| Compound | Symmetry | Functional | Hole mass [m_e] |
|---|---|---|---|
| CsPaBr5 | C2/c, monoclinic | ML-r2SCAN+U | 48 |
| Li4PtRuO6 | C2, monoclinic | ML-r2SCAN meta-GGA | 6.0 |
| KNaHfBr6 | P-31c | ML-r2SCAN+rVV10 | 9.0 |
| Zr8O21 | P-1, triclinic | ML-r2SCAN+U | 5.3 |